These calculated values have been blurred a little, so none is exact

Within approximate r2SCAN, F_i carrying total charge +1 in GeO2 (rutile) is found to have a hopping barrier for long-range diffusion (along [1 -1 0]) of 1.31 eV.
The 1NN complex of Ge substituting for Zr with one Nb atom in place of a host Zr atom in monoclinic ZrO2 [P21/c] was studied in approximate HSE06, where its complex binding energy, Ge_Zr(0) + Nb_Zr(+1) → Ge_Zr–Nb_Zr(+1) equals 0.2 eV.
Within approximate HSE06, Zn on the Ga sublattice directly beside interstitial Li in β-Ga2O3 [C2/m] is found to have a binding energy of the complex formed via Zn_Ga(-1) + Li_i(+1) → Zn_Ga–Li_i(0) of 0.5 eV.
Y in place of one Hf atom in Hf0.5Zr0.5O2 in hafnia's polar orthorhombic form, with Hf and Zr in alternate (001) planes was studied in approximate HSE06 (remark: the host may rearrange around Y_Hf(+1)), where its thermodynamic +1/0 level above the valence band equals 0.35 eV.
Within approximate DFT-HSE06, Mg on Si's site next to vanadium (V, which isn't a vacancy) on Si's site in 4H-SiC [P63mc] is found to have a (+1/0) charge transition level above the VBM of 0.93 eV.
Within approximate HSE06, a complex of substitutional Ba on the Hf sublattice and substitutional F on the O sublattice in monoclinic HfO2 is found to have a binding energy (positive if they attract) (Ba_Hf(-2) + F_O(+1) → Ba_Hf–F_O(-1)) of 1.16 eV.
Within approximate HSE06, a complex of P at a site normally held by Si and Ge substituting for Si at nearest-neighbour separation in β-Si3N4 (remark: Ge_Si–P_Si(-5) has rearranged away from the named sites; some electrons of Ge_Si–P_Si(-5) may be the host's own; Ge_Si–P_Si(-5) may not be converged; some electrons of P_Si(-3) may be the host's own) is found to have an energy lowering upon pairing, Ge_Si(-2) + P_Si(-3) → Ge_Si–P_Si(-5) of -1.86 eV.
Within approximate HSE06, the nearest-neighbour configuration of N on the O sublattice and a vacancy on the La sublattice in rhombohedral LaAlO3 is found to have a +3/+2 level, VBM-referenced of -0.44 eV.